Surrogate-model predictions

cubic BeS(110) with a tetragonal Pt2Si(112) overlayer by estimated r²SCAN+rVV10 (remark: this method failed a lab check: work of separation) -> work per unit area to separate the interface into two free surfaces 0.8 J/m^2
cubic FeCo(110) with a tetragonal Pt2Si(112) overlayer by estimated r²SCAN+rVV10 -> work per unit area to separate the interface into two free surfaces 4.1 J/m^2
orthorhombic ZnGeN2(010) with a tetragonal Pd4Se(100) overlayer by estimated r²SCAN+rVV10 (remark: this method failed a lab check: work of separation) -> work per unit area to separate the interface into two free surfaces 2.6 J/m^2
tetragonal MnAl(201) with a hexagonal Re(10-10) overlayer by estimated r²SCAN+rVV10 -> work per unit area to separate the interface into two free surfaces 4.2 J/m^2
Fm-3m Ag(110) on P213 PdGa(110) by estimated r²SCAN+rVV10 -> work per unit area to separate the interface into two free surfaces 2.6 J/m^2
MgCu2-type HfMo2(110) with a L12 Ni3Si(100) overlayer by estimated r²SCAN+rVV10 -> work per unit area to separate the interface into two free surfaces 5.2 J/m^2
tetragonal Ga2Te5(121) with a trigonal Ta2C(10-10) overlayer by estimated r²SCAN+rVV10 (remark: this method failed a lab check: work of separation) -> work per unit area to separate the interface into two free surfaces 3.3 J/m^2
tetragonal BaTiO3(110) with a monoclinic Bi2In4S9(100) overlayer by estimated r²SCAN+rVV10 -> work per unit area to separate the interface into two free surfaces 0.8 J/m^2